Surrogate-model predictions (not first-principles results)

Calculations on a substitutional Cu impurity at the Ti site (CuTi) in Al$_{4}$TiO$_{8}$ [C2/m, #12] with ML-HSE06 (remark: further charges may be stable) yield an acceptor level (0/-) above E$_{v}$ of 1.4 eV.
Calculations on Ti$_{2}$Fe$_{4}$AlSb(102) [P4/mmm, #123] with ML-r2SCAN yield an ionisation energy of 4.2 eV.